In$_3$SZr$_5$ in P6$_3$/mcm, #193 | ML-DFT-r2SCAN | light transmittance τ$_v$ of a 10 nm layer 26.2 %
Al$_2$BaGePt in I4mm, #107 | ML-DFT-r2SCAN | light transmittance τ$_v$ of a 10 nm layer 21.8 %